Task: estimate the ML-r2SCAN meta-GGA result for CaV2O6 [Pbcn].
Answer: electronic contribution to the dielectric constant 5.21

Task: estimate the ML-r2SCAN meta-GGA result for rhombohedral Bi₂In₉LuCa₄Sr₂O₂₄ [R3m].
Answer: electronic contribution to the dielectric constant 4.19

Q: What does ML-r²SCAN and HSE06 give for LiGeBS4 [I-4]?
A: The electronic contribution to the dielectric constant is 4.96.

Q: What does ML-r2SCAN meta-GGA give for trigonal V₂SrBa₃O₉ [P3̄m1]?
A: The electronic contribution to the dielectric constant is 5.33.